# ML estimates for possibly hypothetical materials

When Hf9Ti4WN18 (space group P4/nmm) is calculated with ML-DFT-r2SCAN, the shear modulus is 155 GPa. When the (10-12) surface of Rb3KMo2O8 (space group P-3m1) is calculated with an ML model of the study of adsorption in HSE06+D4 (starting from r2SCAN's structures), the adsorption energy of F by HSE06+D4 is 1.51 eV. We ran ML-DFT-r2SCAN on amorphous SnO2-WO3-HfO2 (molar ratio 59:22:19) (remark: a learned potential made the glass) and found that its static dielectric constant is 14.6. We ran ML-DFT-r2SCAN on BaSnTeIF (space group P4/nmm) and found that its hole mass is 0.291 m_e. We ran ML-r2SCAN+rVV10 on the (10-1) NdSBr surface (space group P21/c) (from the bulk band edges) (remark: 4f levels left out) and found that its ionization energy is 6.27 eV. We ran ML-r2SCAN+rVV10 with HSE06 band edges on ThS2(001) with a TiAlN2(001) [rock salt (100)] overlayer (remark: this method failed a lab check) and found that its electron barrier is -0.09 eV. We ran ML-DFT-r2SCAN on amorphous Si48Al42La10 oxide (remark: a learned potential made the glass) and found that its predicted gap with tail states is 4.29 eV. We ran ML-DFT-r2SCAN on InTi on amorphous ZrO2 with 4.5 O/nm² between them (remark: a learned potential made the glass; this method failed a lab check) and found that its effective work function is 3.81 eV.